Au<sub>2</sub>Pd<sub>4</sub>GaSn (P-3m1) | ML-DFT-r2SCAN | reflectance (650 nm): 59.5 %
SrGa<sub>4</sub>TcAgAu<sub>2</sub> (I4mm) | ML-DFT-r2SCAN | reflectance (650 nm): 56.0 %
La3Ir2SiP3 (Cmmm) | ML-DFT-r2SCAN | reflectance (650 nm): 43.0 %
TiCo<sub>4</sub>W<sub>3</sub> (P4/mmm) | ML-DFT-r2SCAN | reflectance (650 nm): 58.2 %
Y<sub>7</sub>Mn<sub>7</sub>In<sub>2</sub> (I-42m) | ML-DFT-r2SCAN | reflectance (650 nm): 53.5 %
Lu<sub>7</sub>NpSe<sub>15</sub>S<sub>7</sub> (C222) | ML-r2SCAN+rVV10 | reflectance (650 nm): 33.3 %
ScZrAl6 (P4/mmm) | ML-DFT-r2SCAN | reflectance (650 nm): 49.9 %
Y<sub>2</sub>BIn<sub>2</sub> (I4/mmm) | ML-DFT-r2SCAN | reflectance (650 nm): 54.5 %
ZrPa2NbPd2Se12 (I4/mmm) | ML-r2SCAN+rVV10 | reflectance (650 nm): 43.2 %
Ni<sub>4</sub>SeRu<sub>4</sub> (I4/mmm) | ML-DFT-r2SCAN | reflectance (650 nm): 71.2 %
MnPd<sub>7</sub>Au<sub>4</sub> (P-1) | ML-DFT-r2SCAN | reflectance (650 nm): 63.1 %
Co<sub>6</sub>Ge<sub>2</sub>N (P4/mmm) | ML-DFT-r2SCAN | reflectance (650 nm): 55.4 %
Sr18Mg31Zn21Sb7 (P-4m2) | ML-DFT-r2SCAN | reflectance (650 nm): 62.3 %
ScNbCu (P1) | ML-DFT-r2SCAN | reflectance (650 nm): 60.7 %
Zr<sub>4</sub>SnAsP<sub>2</sub> (P-6m2) | ML-DFT-r2SCAN | reflectance (650 nm): 50.4 %
Sr2Ni2Y (C2/c) | ML-r2SCAN+rVV10 | reflectance (650 nm): 54.8 %
F2Pd2Si (C2/m) | ML-r2SCAN+rVV10 | reflectance (650 nm): 45.4 %
Mn5RhS8 (F-43m) | ML-DFT-r2SCAN | reflectance (650 nm): 34.9 %
Y3MgRhIr2As2 (Amm2) | ML-DFT-r2SCAN | reflectance (650 nm): 49.6 %
Ta4Re3Rh (P-31m) | ML-DFT-r2SCAN | reflectance (650 nm): 57.4 %
MnNi4Rh (P6/mmm) | ML-DFT-r2SCAN | reflectance (650 nm): 64.3 %
Th<sub>2</sub>MnCr<sub>3</sub>B<sub>12</sub> (Pmm2) | ML-DFT-r2SCAN | reflectance (650 nm): 50.3 %
Nb<sub>2</sub>Rh<sub>3</sub>Ag (P4/mmm) | ML-DFT-r2SCAN | reflectance (650 nm): 61.1 %
Sc<sub>4</sub>CoPd<sub>3</sub> (P4/mmm) | ML-DFT-r2SCAN | reflectance (650 nm): 52.3 %
pyrite-type copper diselenide | ML-DFT-r2SCAN | reflectance (650 nm): 24.1 %
Mg<sub>5</sub>Ga<sub>6</sub> (Cmmm) | ML-DFT-r2SCAN | reflectance (650 nm): 57.6 %
TaNi<sub>3</sub>Pd<sub>2</sub> (Cmmm) | ML-DFT-r2SCAN | reflectance (650 nm): 61.4 %
Ca<sub>2</sub>YCo (Amm2) | ML-r2SCAN+rVV10 | reflectance (650 nm): 57.7 %
Yb<sub>2</sub>Fe<sub>3</sub>S<sub>4</sub> (R-3m) | ML-DFT-r2SCAN | reflectance (650 nm): 33.8 %
Y<sub>2</sub>Hf<sub>5</sub>Ga<sub>6</sub>Cu<sub>6</sub>Bi<sub>5</sub> (P-42m) | ML-DFT-r2SCAN | reflectance (650 nm): 53.3 %
LaFeAuIn (C2/c) | ML-DFT-r2SCAN | reflectance (650 nm): 55.6 %
TiRhMgSn (I-4m2) | ML-DFT-r2SCAN | reflectance (650 nm): 51.2 %